At the ML-r2SCAN+rVV10 shifted to the HSE06 gap level, SbPoI (P63mc) shows a birefringence at long wavelengths of 0.40.

According to ML-r2SCAN shifted to the HSE06 gap, Ba4Ta3AgWO15 (C2/m) has a birefringence at long wavelengths of 0.038.

At the ML-r2SCAN+rVV10 shifted to the HSE06 gap level, B7 Cl2 H3 O1 S1 (P-1, No. 2) shows a birefringence at long wavelengths of 0.145.

According to ML-r2SCAN shifted to the HSE06 gap, Bi1 La1 O7 Sn2 (Imma, No. 74) has a birefringence at long wavelengths of 0.0178.

According to ML-r2SCAN+rVV10 shifted to the HSE06 gap, SiSnGeO6 (P2/c) has a birefringence at long wavelengths of 0.056.

According to ML-r2SCAN shifted to the HSE06 gap, Ca1 Mg1 O2 (Pmn21, No. 31) has a birefringence at long wavelengths of 0.0212.

At the ML-r2SCAN shifted to the HSE06 gap + SOC level, Bi1 Cl4 La3 O4 (Pmm2, No. 25) shows a birefringence at long wavelengths of 0.056.

At the ML-r2SCAN shifted to the HSE06 gap level, Bi1 Ca2 K3 O6 (P21, No. 4) shows a birefringence at long wavelengths of 0.044.